Within ML-r²SCAN+rVV10 and r²SCAN, ZnAl2TeS3 in P1 is found to have a polaronic binding energy of a conduction electron of 28 meV.
B2 O4 Sr1 in No. 66 was studied in ML-r2SCAN, where its polaronic binding energy of a conduction electron equals 179 meV.
Tl4CdV5O15Cl in P21 was studied in ML-r2SCAN, where its polaronic binding energy of a conduction electron equals 250 meV.
Within ML-r2SCAN, H6 In1 K2 Li1 in No. 166 is found to have a polaronic binding energy of a conduction electron of 131 meV.
Within ML-r2SCAN, Al5 Bi11 O24 in No. 1 is found to have a polaronic binding energy of a conduction electron of 174 meV.
Se2 Tl1 Y1 in No. 166 was studied in ML-r²SCAN+rVV10 and r²SCAN, where its polaronic binding energy of a conduction electron equals 50 meV.
B1 Ga1 Ge2 Se4 in No. 82 was studied in ML-r2SCAN, where its polaronic binding energy of a conduction electron equals 8 meV.
Within ML-r2SCAN, Ba1 Cu2 O4 in No. 88 is found to have a polaronic binding energy of a conduction electron of 106 meV.
Within ML-r2SCAN, Cs1 F1 in No. 221 is found to have a polaronic binding energy of a conduction electron of 170 meV.
O8 P2 Te1 Zr1 in No. 8 was studied in ML-r2SCAN, where its polaronic binding energy of a conduction electron equals 287 meV.
NaC3O3N3H3F in No. 160 was studied in ML-r²SCAN+rVV10 and r²SCAN, where its polaronic binding energy of a conduction electron equals 306 meV.
Within ML-r2SCAN, Bi1 K2 Rb1 in No. 225 is found to have a polaronic binding energy of a conduction electron of 5 meV.
Within ML-r2SCAN, AgAlOS in Cc is found to have a polaronic binding energy of a conduction electron of 46 meV.
B2 Ba3 F2 O5 in No. 139 was studied in ML-r2SCAN, where its polaronic binding energy of a conduction electron equals 180 meV.
In2 O6 Pb1 Zn1 in No. 146 was studied in ML-r2SCAN, where its polaronic binding energy of a conduction electron equals 52 meV.
Within ML-r2SCAN, Ca3 Se1 Te2 in No. 164 is found to have a polaronic binding energy of a conduction electron of 36 meV.